Estimates for ideal, clean interfaces

## P4₁32 Nb₃Al₂C(100) with an Im-3m Cr(111) overlayer
ML-estimated r2SCAN+rVV10 results
work of interfacial separation: 3.99 J/m²